Values estimated by a neural network

| Crystal | Space group | System | Functional | Energy of formation [eV] |
|---|---|---|---|---|
| Ba₂Cd₂Sb₂O | R3̄m | neutral missing O atom, oxygen chemical potential at its upper limit | ML-r2SCAN meta-GGA | 4.6 |
| Sr₉Ca₃Ir₄Au₂ | P3 | neutral missing Ca atom, calcium chemical potential at its upper limit | ML-r2SCAN meta-GGA | 1.8 |